Learned estimates of DFT results for known or invented materials.

We ran ML-r2SCAN, over all directions on Ba16Ge16O47S (I4/mmm) and found that its me* is 0.23 mₑ.
We ran ML-r2SCAN+rVV10 on Cs2GeH (Cmcm) and found that its me* is 0.5 mₑ.
When SrBiBSe4 (C2/m) is calculated with ML-r2SCAN+rVV10, the me* is 0.5 mₑ.
When CaN4Nb2 (Cc) is calculated with ML-DFT-r2SCAN, the me* is 1.6 mₑ.
We ran ML-r2SCAN+rVV10 on C5H9FN2O3 (P2_12_12_1) and found that its me* is 7 mₑ.
When Br2Cl4GeTi2 (P2_1) is calculated with ML-r2SCAN+U+rVV10, the me* is 6 mₑ.
When BaBi2In2O7 (P3m1) is calculated with ML-DFT-r2SCAN, the me* is 0.6 mₑ.
When AgCs2F6Y (Fm-3m) is calculated with ML-r2SCAN+rVV10, the me* is 0.5 mₑ.
We ran ML-DFT-r2SCAN on FeS6Tl3 (R-3) and found that its me* is 0.4 mₑ.
We ran ML-r2SCAN+rVV10 on As4Ba3Fr6SbTl3 (Pmna) and found that its me* is 0.6 mₑ.
When AsHO5SrZn (P2_12_12_1) is calculated with ML-DFT-r2SCAN, the me* is 0.4 mₑ.
When F6NbPt (R-3) is calculated with ML-r2SCAN+U, the me* is 6 mₑ.